Within ML-r2SCAN, monoclinic Au$_{2}$Pt$_{5}$Sn$_{2}$Mg$_{16}$Ca$_{4}$ [C2/m, no. 12] is found to have an atomization energy per atom of 3.3 eV per atom.

triclinic SnZnAg$_{2}$Te$_{3}$Se [P1, no. 1] was studied in ML-r²SCAN+rVV10, where its atomization energy per atom equals 3.0 eV per atom.

trigonal Y$_{2}$SeS$_{2}$ [P3$_{1}$21, no. 152] was studied in ML-r²SCAN+rVV10, where its atomization energy per atom equals 5.8 eV per atom.

hexagonal AuBaN [P6$_{3}$/mmc, no. 194] was studied in ML-r2SCAN, where its atomization energy per atom equals 3.9 eV per atom.

Within ML-r2SCAN, orthorhombic WNa$_{3}$O$_{3}$N [Pmn2$_{1}$, no. 31] is found to have an atomization energy per atom of 4.9 eV per atom.

orthorhombic Mo$_{2}$PtSc$_{3}$ [Cmmm, no. 65] was studied in ML-r2SCAN, where its atomization energy per atom equals 5.2 eV per atom.

monoclinic Ba$_{2}$Ge$_{2}$Si [C2/c, no. 15] was studied in ML-r2SCAN, where its atomization energy per atom equals 3.9 eV per atom.

rhombohedral AlAgAu$_{4}$Mg$_{2}$ [R$\bar{3}$m, no. 166] was studied in ML-r2SCAN, where its atomization energy per atom equals 3.4 eV per atom.

Within ML-r²SCAN+rVV10, KCuSe3 [C2/c] is found to have an atomization energy per atom of 3.2 eV per atom.

Within ML-r²SCAN+rVV10, triclinic C$_{12}$H$_{28}$Cl$_{2}$CuPa$_{4}$O$_{10}$ [P$\bar{1}$, no. 2] is found to have an atomization energy per atom of 4.8 eV per atom.

KLiPdF6 [P312] was studied in ML-r2SCAN, where its atomization energy per atom equals 3.6 eV per atom.

Within ML-r²SCAN+rVV10, monoclinic BiYO$_{3}$ [P2$_{1}$/m, no. 11] is found to have an atomization energy per atom of 5.7 eV per atom.

C6H6AgNO3S [P21/c] was studied in ML-r²SCAN+rVV10, where its atomization energy per atom equals 4.7 eV per atom.

monoclinic HfNi$_{2}$Se$_{3}$ [P2$_{1}$/m, no. 11] was studied in ML-r²SCAN+rVV10, where its atomization energy per atom equals 4.9 eV per atom.

Within ML-r2SCAN, Ni3V2 [Cm] is found to have an atomization energy per atom of 4.8 eV per atom.

TiNbGeC [P-6m2] was studied in ML-r2SCAN, where its atomization energy per atom equals 6.4 eV per atom.

monoclinic HgAg$_{2}$TiTe$_{3}$S [C2, no. 5] was studied in ML-r²SCAN+rVV10, where its atomization energy per atom equals 3.2 eV per atom.

Within ML-r2SCAN, LaGaBr4 [P21/c] is found to have an atomization energy per atom of 3.7 eV per atom.

Np8GaCoCuAu [P-42c] was studied in ML-r2SCAN, where its atomization energy per atom equals 4.3 eV per atom.

monoclinic Sc$_{9}$Te$_{4}$S$_{8}$ [C2/m, no. 12] was studied in ML-r²SCAN+rVV10, where its atomization energy per atom equals 5.4 eV per atom.

Within ML-r²SCAN+rVV10, monoclinic PaTl$_{4}$Se$_{4}$ [C2/m, no. 12] is found to have an atomization energy per atom of 3.9 eV per atom.

tetragonal B$_{2}$ZnTiO$_{6}$ [I4mm, no. 107] was studied in ML-r2SCAN, where its atomization energy per atom equals 6.1 eV per atom.

orthorhombic CrCs$_{2}$H$_{3}$I [Amm2, no. 38] was studied in ML-r²SCAN+rVV10, where its atomization energy per atom equals 2.5 eV per atom.

rhombohedral Cu$_{12}$GaMgSi [R3, no. 146] was studied in ML-r2SCAN, where its atomization energy per atom equals 3.8 eV per atom.